Surrogate-model predictions

formula & symmetry & case & theory & remark & distance of the +5/+3 level below the conduction band [eV] \\
\hline
HfZrO4 & Pc & P on O's site next to Ti on Hf's site, an ordered alloy & estimated HSE06 & shallow levels aren't counted & 3.51 \\